Estimated by a model fitted to DFT

{"compound": "cubic CuI(100) covered by hexagonal Hf2S(0001)", "method": "ML-predicted r²SCAN+rVV10", "remark": "this method failed a lab check: work of separation", "work of separation W_sep [J m-2]": 2.09}
{"compound": "rhombohedral TlBiTe2(0001) covered by tetragonal TaO2(100)", "method": "ML-predicted r²SCAN+rVV10", "remark": "this method failed a lab check: work of separation", "work of separation W_sep [J m-2]": 0.28}